Estimated by a model fitted to DFT

ML-estimated HSE06 predicts that a C_Zr substitution next to a missing Zr atom in monoclinic ZrO2 in P21/c has a defect-pair binding energy for C_Zr(0) + v_Zr(0) → C_Zr–v_Zr(0) of 1.09 eV.
surrogate HSE06 gives one Sb atom in place of a host Hf atom next to one La atom in place of a host Hf atom in Hf0.5Zr0.5O2 in hafnia's polar orthorhombic form, with Hf and Zr in alternate (001) planes a binding energy (positive if they attract) (La_Hf(0) + Sb_Hf(+1) → La_Hf–Sb_Hf(+1)) of 0.18 eV.
ML-estimated HSE06 predicts that P on N's site next to Sn on Ga's site in wurtzite GaN has a neutral-state association energy of -0.06 eV.
ML-HSE06 predicts that the nearest-neighbour pair of an extra Be atom between lattice sites and the Ba_Hf substitutional defect in monoclinic HfO2 has a pair binding energy at total charge +2 of 0.41 eV.
ML-HSE06 predicts that a complex of tellurium at a germanium site and a nitrogen atom at an interstitial site in diamond-cubic Ge in Fd-3m has a reaction energy gain for Te_Ge(+2) + N_i(-1) → Te_Ge–N_i(+1) of 1.09 eV.
surrogate HSE06 gives P on the Si sublattice and a single As atom replacing Si on neighbouring sites in 3C-SiC a neutral binding energy of -0.49 eV.
estimated HSE06 gives scandium at a silicon site paired with an oxygen atom at an interstitial site in alpha-quartz SiO2 a pair binding energy at total charge 0 of 1.89 eV.
ML-estimated HSE06 predicts that the N_O substitutional defect and substitutional Ta on the In site on neighbouring sites in bixbyite In2O3 in Ia-3 has an energy gain upon N_O(-1) + Ta_In(+2) → N_O–Ta_In(+1) of 1.23 eV.